A fitted model's guesses for known or invented materials (not calculations).

With ML-HSE06, we obtain for Ca2In3HWN6 (#2) an electronic contribution to the dielectric constant of 5.62.